| compound | symmetry | theory | remark | result |
|---|---|---|---|---|
| rutile RuO2 (100) contact on tetragonal ThOS (001), fit 2 | - | ML-r2SCAN+rVV10 with HSE06 band edges | this method failed a lab check | n-SBH 0.67 eV |
| crystalline Tc3Ta on amorphous ZrO2 | - | ML-DFT-r2SCAN | a learned potential made the glass; this method failed a lab check | effective work function 4.04 eV |
| Zr2Nb3Al3Cu6Pd24 | #8 | ML-DFT-r2SCAN | - | plasma energy ħω_p 2.71 eV |
| AuAl2 (111)/ML BiOCl | - | ML-r2SCAN+rVV10 | - | unrelaxed work of adhesion 0.35 J m-2 |